Approximate values: calculated results with some random noise added.

Modelling Al0.5625Ga0.4375As/In0.5625Al0.4375P on GaAs(001) with approximate HSE06+SOC, one finds that the valence-band offset (Al0.5625Ga0.4375As minus In0.5625Al0.4375P) is about 0.28 eV.
If you need the complex binding energy (isolated defects minus complex) for C_Si²⁻ + P_Si³⁻ -> (C_Si-P_Si)⁵⁻ for C on Si's site next to P on Si's site in β-Si3N4 (P63/m) (remark: C_Si–P_Si(-5) can rearrange into a lower defect; C_Si–P_Si(-5) has rearranged away from the named sites; the host may rearrange around C_Si–P_Si(-5); C_Si–P_Si(-5) may not be converged; some electrons of C_Si–P_Si(-5) may be the host's own; some electrons of P_Si(-3) may be the host's own), approximate PBE0 gives 0.1 eV.
When N substituting for Ge or Si at the interface between Si0.5Ge0.5 and the Ge(001) substrate (1.55×10¹⁴ per cm²) (remark: another sort of site lies lower; the alloy is an ordered stand-in) is treated with approximate r2SCAN, the impurity energy at the interface relative to the Ge interior is about -0.51 eV.
The short answer is that the approximate HSE06+SOC valence-band offset (InP minus In0.5625Ga0.4375As0.75P0.25) for the InP–In0.5625Ga0.4375As0.75P0.25 heterointerface on InP(001) is -0.58 eV.
Method: approximate r2SCAN; property: energy for Si-site substitution in the second atomic layer of Si with respect to the main interfacial site; structure: Te in place of Ge or Si at the interface of Ge on Si(001) (1.69×10¹⁴ per cm²); value: 0.05 eV.
Method: approximate r2SCAN+rVV10 with HSE06 band edges; property: valence-band offset (FeP2 minus Ca3SnO); structure: Pnnm FeP2(010) on Pm-3m Ca3SnO(110); value: about -1.50 eV.
Estimated interface segregation energy with respect to a bulk-like site in GaAs for substitutional Zn on the Al or Ga site at the Al0.5Ga0.5As/GaAs(001) heterointerface (1.56×10¹⁴ per cm²) (approximate r2SCAN): 0.06 eV.
The approximate r2SCAN data give the 3D migration barrier for Li hopping between interstitial positions in garnet Y3Al5O12 (Ia-3d, #230, 1+ charge state) as about 0.02 eV.
Approximate r2SCAN+rVV10 with HSE06 band edges | a Ti2AlN(0001) (P63/mmc) contact on Ga4GeO8(20-1) (C2/m) (remark: this method failed a lab check: a barrier's change between two metals on one substrate) | n-type Schottky barrier height | about 1.0 eV
The table lists the approximate r2SCAN upper limit of the migration energy for three-dimensional diffusion for Sb migration by the interstitial mechanism in ZrO2 (P21/c, monoclinic, charge -1) as about 2.5 eV.
Note on a C_O center in ordered Hf0.5Zr0.5O2 (Pc, #7, an ordered alloy): metastable (+/2+) thermodynamic transition level above the valence band edge with approximate r2SCAN is 2.0 eV.
For BiPO4(0001) (P3121) on top of Sb2TeSe2(0001) (R3m), the conduction-band offset (BiPO4 minus Sb2TeSe2) at the approximate r2SCAN+rVV10 with HSE06 band edges level of theory is about 2.5 eV.
In this work, the W_sep for WC(10-10) (P-6m2)/ZnRh2O4(110) (Fd-3m) (remark: this method failed a lab check: work of separation) at the approximate r2SCAN+rVV10 level is about 2.6 J/m².
Entry for the Sr_Hf–Y_Hf center in baddeleyite-type HfO2 (remark: the host may rearrange around Sr_Hf–Y_Hf(0); the host may rearrange around Sr_Hf(0)): approximate HSE06 complex binding energy (isolated defects minus complex) for neutral pair from neutral constituents = about 0.41 eV.
Modelling the As impurity in Co at T = 900 K with approximate r2SCAN, one finds that the free energy of solute segregation to grain boundaries is -0.66 eV.
